Values estimated by a neural network for materials that may not exist (not calculations):

According to ML-r²SCAN, RhSnSbS6 (space group Pc) has a lattice contribution to the thermal conductivity at 300 K (directional average, single isotope per element, r2SCAN + BTE) of 11.4 W/m·K.
According to ML-r²SCAN+rVV10, the (210) surface of Y5AgSe8 (space group F-43m) has a VBM depth below vacuum of 5.29 eV.
At the ML-HSE06 + spin-orbit coupling level, the interface of In0.75Ga0.25As0.8125Sb0.1875 with GaSb on Al0.125Ga0.875Sb(001) (remark: this method failed a lab check) shows a conduction-band offset (GaSb minus In0.75Ga0.25As0.8125Sb0.1875) of 0.83 eV.
At the ML-r²SCAN+rVV10 level, Cd6TeSe5 (space group P3m1) shows a static relative permittivity of 10.0.
At the ML-r²SCAN+rVV10 level, an I4/mcm CuAl2 (211)/Fm-3m BaO (100) junction, coincidence cell 2 (remark: this method failed a lab check) shows a work of separation of 1.16 J m⁻².
According to ML-r²SCAN, the amorphous ZrO2–Sn3Pb interface (remark: a learned potential made the glass) has a work of separation W_sep without relaxation of 0.37 J m⁻².
At the ML-r²SCAN+rVV10 level, RaAtF (space group P4/nmm) (remark: without LO-TO splitting) shows a maximum zone-center phonon frequency (no LO-TO splitting) of 226 cm^-1.
At the ML-r²SCAN level, the (100) surface of As2UO6 (space group P-421m) shows a surface energy of 0.22 J m⁻².